compound & symmetry & system & theory & remark & result \\
\hline
amorphous SiO$_{2}$/HfO$_{2}$ with a mixed-oxide dipole layer (50% Li, 50% La) & - & - & ML-r²SCAN & a learned potential made the glass; this method failed a lab check; the HfO2 is largely crystalline & V$_{t}$ shift -0.775 V \\
Be7Si2O11 & Pna21 & Be on O's site & ML-DD-RSH-CAM & further charges may be stable & (0/+) donor level above the valence band 6.17 eV \\
In$_{x}$Ga$_{1-x}$N (x = 0.125)/In$_{x}$Ga$_{1-x}$N (x = 0.0625), pseudomorphic on GaN(0001) & - & - & ML-HSE06+SOC & this method failed a lab check & CBM of the second layer relative to the first layer 0.18 eV \\
Pb$_{3}$Bi electrode on zirconia & - & - & ML-r²SCAN & a learned potential made the glass & ideal work of separation with unrelaxed surfaces 0.24 J m⁻² \\